Machine-learning estimates, not calculations

Calculations on As substituting for Ge next to a Zn atom occupying a Ge site in diamond-cubic Ge (Fd-3m) with ML-predicted HSE06 yield a Fermi-level-dependent binding energy at mid-gap of 0.87 eV. With surrogate r2SCAN, we obtain for the interstitial Sn atom [0] in ZrO2 (tetragonal) a migration barrier of 1.27 eV. With ML-HSE06, we obtain for the Cd_Zn-H_i pair in wurtzite ZnO a pair binding energy at total charge +1 of 0.23 eV. With ML-predicted HSE06, we obtain for one Ga atom in place of a host C atom paired with an interstitial C atom at nearest-neighbour distance in 4H-SiC a pair binding energy at total charge +1 of 2.28 eV. With ML-predicted r2SCAN, we obtain for interstitial Br with charge +3 in α-Al2O3 a long-range migration barrier of 2.69 eV. Calculations on a single Li atom replacing Zr immediately neighbouring the Zn-on-Zr substitution in Hf0.5Zr0.5O2 in hafnia's polar orthorhombic form, with Hf and Zr in alternate (001) planes with ML-estimated HSE06 yield a binding energy (positive if they attract) (Fermi level at mid-gap) of -0.63 eV. Calculations on an extra Ga atom between lattice sites directly beside Ga at an interstitial site in wurtzite GaN with ML-predicted HSE06 yield a binding energy (Fermi level at the valence band's top) of -4.11 eV. With ML-predicted HSE06, we obtain for Te in place of one Si atom next to a Co interstitial in diamond cubic Si (Fd-3m) a binding energy (positive if they attract) (Te_Si(0) + Co_i(0) → Te_Si–Co_i(0)) of 0.45 eV. With estimated HSE06, we obtain for the nearest-neighbour configuration of one Al atom in place of a host Si atom and the Be_i defect in α-quartz SiO2 a defect-pair binding energy for Al_Si(-1) + Be_i(+2) → Al_Si–Be_i(+1) of 2.89 eV. With ML-predicted HSE06, we obtain for Hf on the Ga site beside Cu in place of one Ga atom in zinc-blende GaAs a neutral-state association energy of 1.55 eV. With ML-predicted HSE06, we obtain for an Ag atom occupying a C site paired with an extra, interstitial Cl atom in diamond (C) a binding energy with pair and constituents neutral of 4.89 eV. Calculations on In in place of one Hf atom next to a Hf atom at an interstitial site in baddeleyite-type HfO2 with estimated HSE06 yield a binding energy (attraction positive) for In_Hf(-1) + Hf_i(+2) → In_Hf–Hf_i(+1) of 1.01 eV. With surrogate r2SCAN, we obtain for interstitial Se with charge +2 in BAs (F-43m) (zinc-blende) a migration barrier of 2.03 eV. With ML-predicted HSE06, we obtain for the La_Hf-V_Si pair in hafnon (HfSiO4) (remark: shallow levels aren't counted) a 0/-1 thermodynamic level (from VBM) of 1.2 eV. Calculations on the Ti_Cd-V_Te pair in zinc-blende CdTe (F-43m) with ML-HSE06 yield a binding energy associated with Ti_Cd(0) + v_Te(0) → Ti_Cd–v_Te(0) of 0.4 eV. Calculations on As on Be's site next to In on Be's site in wurtzite BeO with surrogate HSE06 (remark: shallow levels aren't counted) yield an energy of the 0/-2 transition above the valence band top of 7.49 eV. With ML-predicted HSE06, we obtain for calcium on the aluminum site next to niobium on the lanthanum site in rhombohedral LaAlO3 (R-3c) a neutral binding energy of 3.98 eV. Calculations on mobile interstitial Ge in charge state +1 in InP (F-43m) (zinc-blende) with ML-predicted r2SCAN yield a migration barrier of 1.03 eV. Calculations on Ta on the Sn site beside Cd on the Sn site in rutile SnO2 with ML-HSE06 yield a stabilization energy of the pair in Cd_Sn(-1) + Ta_Sn(+1) → Cd_Sn–Ta_Sn(0) of 1.01 eV. With surrogate r2SCAN, we obtain for Ca_Ti with a neighbouring V_Ti with charge -6 in TiO2 (I41/amd) (anatase) a migration energy of 2.16 eV. Calculations on Al replacing a La atom paired with a B atom occupying a La site in A-La2O3 with ML-HSE06 (remark: shallow levels aren't counted) yield a -3/-4 level relative to the VBM of 5.17 eV. Calculations on Ca on the In site next to the In vacancy in bixbyite In2O3 with ML-estimated HSE06 (remark: shallow levels aren't counted) yield a transition level above valence band (0/-1) of 1.48 eV. Calculations on Ge on Si's site next to In on Si's site in β-Si3N4 with ML-HSE06 (remark: shallow levels aren't counted) yield a location of ε(-1/-3) above the valence band edge of 5.06 eV. With ML-predicted r2SCAN, we obtain for vacancy-mediated Re diffusion in TiSi2 (Fddd) (C54, on Ti's site, paired with a vacancy of Ti) a hopping barrier for long-range diffusion of 4.75 eV. With ML-estimated HSE06, we obtain for the Ba_Si substitutional defect in the first coordination shell of one S atom in place of a host O atom in ZrSiO4 (I41/amd) (remark: shallow levels aren't counted) a transition level above valence band (0/-2) of 3.21 eV. With surrogate r2SCAN, we obtain for vacancy-mediated Zr diffusion in CaF2 (Fm-3m) (fluorite-type, on Ca's site, paired with a vacancy of Ca, charge 0) a migration barrier of 2.85 eV. With ML-predicted r2SCAN, we obtain for the -3 state of the Mn_Ge–V_Ge complex in GeO2 (rutile) an activation energy for migration of 3 eV. Calculations on tungsten on the gallium site beside strontium replacing an indium atom in crystalline InGaZnO4, with Ga and Zn ordered in rows with estimated HSE06 (remark: shallow levels aren't counted) yield a +1/0 level relative to the VBM of 2.87 eV. Calculations on the Sc-on-Y substitution and the Ti_Y substitutional defect side by side in bixbyite Y2O3 with ML-predicted HSE06 (remark: shallow levels aren't counted) yield a thermodynamic 0/-1 level above the valence band of 5 eV. With ML-HSE06, we obtain for the nearest-neighbour pair of substitutional Ti on the Ga site and one Mo atom in place of a host Ga atom in β-Ga2O3 (C2/m) a charge-neutral pair binding energy of 0.05 eV.